| Formula | Symmetry | System | Functional | Remark | Formation energy with Fermi level at valence band top (charge 0) [eV] |
|---|---|---|---|---|---|
| monoclinic lanthanum monosilicate | P21/c | point defect Cr_Si, under the most favorable growth conditions for the defect | ML-r²SCAN with HSE06 band edges | further charges may be stable | 0.49 |
| monoclinic dibarium trisilicate | P21/c | point defect C_O, under the most favorable growth conditions for the defect | ML-r²SCAN with HSE06 band edges | further charges may be stable | 4.19 |
| tetragonal Ag2NiSnSe4 | I-4 | point defect Sn_Ag, under the most favorable growth conditions for the defect | ML-r²SCAN with HSE06 band edges | further charges may be stable | 1.30 |
| Sr3Zr2O7 | I4/mmm | Sr vacancy, in the growth that favours it most | ML-r²SCAN with HSE06 band edges | further charges may be stable | 3.89 |
| trigonal TmMgAgSb2 | P3m1 | point defect Sn_Sb, under the most favorable growth conditions for the defect | ML-r²SCAN+rVV10 with HSE06 band edges | further charges may be stable | 0.51 |
| rhombohedral platinum disulphide | R3m | point defect Cl_S, under the most favorable growth conditions for the defect | ML-r²SCAN+rVV10 with HSE06 band edges | further charges may be stable | 1.56 |
| LiCuCO3 | P21/c | Cl on O's site, in the growth that favours it most | ML-r²SCAN with HSE06 band edges | further charges may be stable | 2.63 |
| cubic beryllium monosulfide | F-43m | point defect F_S, under the most favorable growth conditions for the defect | ML-r²SCAN with HSE06 band edges | further charges may be stable | 3.02 |
| Cs2Ba3Ag3Ge2Sb3Se13 | C2/c | Yb on Ba's site, in the growth that favours it most | ML-r²SCAN with HSE06 band edges | further charges may be stable | 0.50 |
| BaZn4Cu2B2O10 | C2 | F on O's site, in the growth that favours it most | ML-r²SCAN with HSE06 band edges | further charges may be stable | 1.45 |
| spinel Er2MgSe4 | - | point defect Pt_Mg, under the most favorable growth conditions for the defect | ML-r²SCAN+rVV10 with HSE06 band edges | further charges may be stable | 1.23 |
| tetragonal neodymium oxide chloride | P4/nmm | point defect N_O, under the most favorable growth conditions for the defect | ML-r²SCAN with HSE06 band edges | further charges may be stable | 1.81 |
| AgGaTeSe | Cc | Be on Ga's site, in the growth that favours it most | ML-r²SCAN+rVV10 with HSE06 band edges | further charges may be stable | 0.96 |
| Y2Hf2S5Se2 | P-1 | S on Se's site, in the growth that favours it most | ML-r²SCAN with HSE06 band edges | further charges may be stable | 0.04 |
| orthorhombic CsYCdTe3 | Cmcm | point defect Cd_Cs, under the most favorable growth conditions for the defect | ML-r²SCAN+rVV10 with HSE06 band edges | further charges may be stable | 1.45 |
| triclinic CsAg2VSe3S | P1 | point defect Sr_Cs, under the most favorable growth conditions for the defect | ML-r²SCAN with HSE06 band edges | further charges may be stable | 1.44 |
| orthorhombic MgZn3O4 | Pmn21 | point defect Ir_Mg, under the most favorable growth conditions for the defect | ML-r²SCAN with HSE06 band edges | further charges may be stable | 2.46 |
| La3Au3Bi4 | I-43d | Zr on La's site, in the growth that favours it most | ML-r²SCAN+rVV10 with HSE06 band edges | further charges may be stable | 1.28 |
| SrCuScSe2S | Cmcm | interstitial H, in the growth that favours it most | ML-r²SCAN with HSE06 band edges | further charges may be stable | 2.55 |
| trigonal HgCdZn2Te4 | P31m | point defect V_Te, under the most favorable growth conditions for the defect | ML-r²SCAN+rVV10 with HSE06 band edges | further charges may be stable | 1.38 |
| orthorhombic Mg2SeS | Pna21 | point defect V_S, under the most favorable growth conditions for the defect | ML-r²SCAN with HSE06 band edges | further charges may be stable | 1.53 |
| rutile-type vanadium difluoride | - | point defect v_F, under the most favorable growth conditions for the defect | ML-r²SCAN with HSE06 band edges | further charges may be stable | 1.94 |
| Rb2Te3 | Pnma | Sb on Te's site, in the growth that favours it most | ML-r²SCAN+rVV10 with HSE06 band edges | further charges may be stable | 0.63 |
| tetragonal Ga2SnTe | I-42d | point defect Sn_Ga, under the most favorable growth conditions for the defect | ML-r²SCAN+rVV10 with HSE06 band edges | further charges may be stable | 1.07 |